Surrogate-model predictions

estimated r2SCAN meta-GGA gives W migration by the vacancy mechanism in SiC (space group P63mc) (4H, on Si's site, paired with a vacancy of Si, charge +2) a migration barrier of 5.31 eV.
estimated r2SCAN meta-GGA gives vanadium migration by the interstitial mechanism in GeO2 (space group P3121) (α-quartz, charge +3) a migration barrier of 0.94 eV.
ML-estimated r2SCAN meta-GGA predicts that Br migration by the interstitial mechanism in LaAlO3 (space group R-3c) (rhombohedral, charge +1) has a migration barrier of 1.31 eV.
ML-estimated r2SCAN meta-GGA gives Fe migration by the interstitial mechanism in Al2O3 (space group C2/m) (θ-phase, charge +2) a migration barrier of 0.57 eV.